Formula & Space group & Theory & Ionization potential (IP) [eV] \\
\hline
(2 2 1) MgH$_2$ surface & P4$_2$/mnm, #136 & ML-r2SCAN & 6.16 \\
(0 0 1) K$_2$Ca$_2$TiTe$_4$ surface & P4$_2$/mcm, #132 & ML-r2SCAN & 1.80 \\